CaPt/HfO<sub>2</sub>, with 2 interfacial O atoms per nm² by ML-DFT (r2SCAN) (remark: a learned potential made the glass) => work of adhesion W<sub>ad</sub> for rigid separation 2.90 J/m2